| Compound | Method | Remark | Work of separation [J/m²] |
|---|---|---|---|
| Pnma Co2Si(001) on P4/nmm PaAs2(001) | ML-r2SCAN+rVV10 | this method failed a lab check | 2.67 |
| film of tetragonal Ga2AsP(100) [zincblende (110)] on orthorhombic CaTiO3(010) | ML-r2SCAN+rVV10 | this method failed a lab check | 0.85 |
| film of trigonal Ti6O(0001) on orthorhombic LaYO3(100) | ML-r2SCAN+rVV10 | this method failed a lab check | 2.34 |
| film of tetragonal Sn(101) on tetragonal PdHg(111) | ML-r2SCAN+rVV10 | this method failed a lab check | 1.88 |
| film of orthorhombic BaMgF4(010) on orthorhombic Gd3NbO7(111) | ML-r2SCAN+rVV10 | this method failed a lab check | 1.07 |
| film of MAX-phase Zr2InN(0001) on trigonal Ge2Sb2Te5(0001) | ML-r2SCAN+rVV10 | this method failed a lab check | 2.24 |
| film of cubic Cu3TaS4(110) on cubic NiAl(110) | ML-r2SCAN+rVV10 | this method failed a lab check | 1.21 |
| film of orthorhombic ZrSi(010) on hexagonal TaS2(0001) | ML-r2SCAN+rVV10 | this method failed a lab check | 1.34 |
| film of orthorhombic IrSi(101) on zinc-blende ZnTe(110) | ML-r2SCAN+rVV10 | this method failed a lab check | 1.11 |
| film of fluorite-type PrH2(110) on hexagonal BN(0001) | ML-r2SCAN+rVV10 | this method failed a lab check | 0.38 |
| film of tetragonal Rb2HgO2(101) on trigonal Cs2PtC2(10-10) | ML-r2SCAN+rVV10 | this method failed a lab check | 0.37 |
| film of orthorhombic CsCuO(010) on trigonal Er2O2Se(01-11) | ML-r2SCAN+rVV10 | this method failed a lab check | 0.34 |